# Approximate values from a learned model

Crystal; Method; Remark; Ideal work of separation [J/m²]
Sr(SAg)₂ bilayer; ML-r2SCAN+rVV10; this method failed a lab check; 0.37
Fe₂Se₅ bilayer; ML-r2SCAN+rVV10; this method failed a lab check; 0.42
ClSe₂ bilayer; ML-r2SCAN+rVV10; this method failed a lab check; 0.25
CoC₂N₂Se₂ bilayer; ML-r2SCAN+rVV10; this method failed a lab check; 0.23